Estimated by a model fitted to DFT

LaPt₂(111)/Ti₂AlN(0001) junction by ML-estimated r2SCAN+rVV10 => work per unit area to separate the interface into two free surfaces 3.43 J m-2
MoP(101̄0)/Zr₂Se(010) junction by ML-estimated r2SCAN+rVV10 => work per unit area to separate the interface into two free surfaces 3.1 J m-2
VB(010)/AgAlTe₂(103) junction by ML-estimated r2SCAN+rVV10 (remark: this method failed a lab check: work of separation) => work per unit area to separate the interface into two free surfaces 2.23 J m-2
NbAu₂(101̄1)/Al(100) junction by ML-estimated r2SCAN+rVV10 => work per unit area to separate the interface into two free surfaces 3.04 J m-2